Machine-learning estimates for known or invented materials (not first-principles results):

junction between Ba0.5Sr0.5Sn0.25Ge0.75O3 and KNbO3, strained to PbTiO3 (001) / an ML model of a dielectric-dependent hybrid with spin–orbit coupling (remark: this method failed a lab check) / electron barrier from the first layer into the second: 0.74 eV
Ti6IrCu (R-3, no. 148) / ML-r2SCAN meta-GGA / estimated band gap: 0.00 eV
junction between In0.5Ga0.5As0.5625Sb0.4375 and MgS, strained to InP (001) / ML-HSE06 with spin–orbit coupling (remark: this method failed a lab check) / electron barrier from the first layer into the second: 0.90 eV
a-Te0.39As0.36Ge0.25 / ML-r2SCAN with HSE06's shift (remark: a learned potential made the glass; this method failed a lab check) / estimated Tauc gap: 0.62 eV
amorphous Mg47Si43Al10 oxide / ML-HSE06 hybrid DFT (remark: a learned potential made the glass) / estimated gap with tail states: 5.34 eV
amorphous Bi55La45 oxynitride with 20% N / ML-r2SCAN+rVV10 (remark: a learned potential made the glass) / Young's modulus: 52.3 GPa
Ge3C3Sb2 (P3m1), (11-20) surface / ML-r2SCAN+rVV10 / surface energy: 1.44 J/m²
Y33Al9Ga18Ni4Ir8 (Cmme, no. 67) / ML-r2SCAN meta-GGA / estimated band gap: 0.00 eV